# Predictions of a model fitted to DFT (not calculations)

At the ML-r²SCAN level, rhombohedral BaSbTe₃ (R3m) shows an electrical resistivity at 300 K of 94 μΩ cm.